Machine-learning estimates, not calculations

{"formula": "Ge", "case": "nearest-neighbor Pd(Ge)–F(i) pair", "xc": "estimated HSE06", "binding energy (E_F at the VBM, positive means attraction) [eV]": 0.49}
{"formula": "ZnO", "case": "nearest-neighbor Ga(Zn)–Zn(i) pair", "xc": "ML-estimated HSE06", "binding energy (Ga(Zn)^• + Zn(i)^•• + 2 e⁻ ⇌ (Ga(Zn)-Zn(i))^•, positive means attraction) [eV]": -0.55}
{"formula": "beta-Si3N4", "case": "nearest-neighbor Ga(Si)–Li(Si) pair", "xc": "ML-HSE06", "binding energy (Ga(Si)′ + Li(Si)′′′ ⇌ (Ga(Si)-Li(Si))′′′′, positive means attraction) [eV]": -1.84}
{"formula": "zinc-blende SiGe", "sg": "F-43m", "case": "N on Ge's site next to Pd on Ge's site, an ordered alloy", "xc": "ML-HSE06", "binding energy (N(Ge)^× + Pd(Ge)^× ⇌ (N(Ge)-Pd(Ge))^×, positive means attraction) [eV]": 0.63}
{"formula": "Si", "case": "nearest-neighbor Pd(Si)–Co(i) pair", "xc": "ML-estimated HSE06", "binding energy (Pd(Si)′ + Co(i)^× ⇌ (Pd(Si)-Co(i))′, positive means attraction) [eV]": 1.17}
{"formula": "ZrSiO4", "sg": "I41/amd", "case": "nearest-neighbor Cl(i)–Cl(i) pair", "xc": "ML-estimated HSE06", "binding energy (Cl(i)′ + Cl(i)^× ⇌ (Cl(i)-Cl(i))′, positive means attraction) [eV]": 0.89}
{"formula": "AlAs", "case": "nearest-neighbor Be(Al)–Ni(i) pair", "xc": "surrogate HSE06", "binding energy (Be(Al)′ + Ni(i)^× ⇌ (Be(Al)-Ni(i))′, positive means attraction) [eV]": 0.23}
{"formula": "C", "sg": "Fd-3m", "case": "Al on C's site next to Sr on C's site", "xc": "ML-estimated HSE06", "binding energy (E_F at the VBM, positive means attraction) [eV]": 4.43}